Estimates, from a fitted model

compound | ML-estimated enthalpy of formation ΔH_f [eV/atom]
ThGe3 -0.53
PuSe2 (plutonium diselenide) -1.62
U2H4IrO10 -2.07
ZrTl4Po2Se8 -0.46
Al2ThH10 -0.19
NpAsS -1.49
NpV2 -0.02
Th3SnS8 -1.82
Pu3Sr3Rb2V2O15 -3.11
Rb2PoCl6 -1.50
UGe3H4C4 -0.01
Co2U3 -0.15
ScAc2NClF5 -3.70
Co2SiTh -0.65
U2GeH4O10 -2.24
UTlO3 -2.75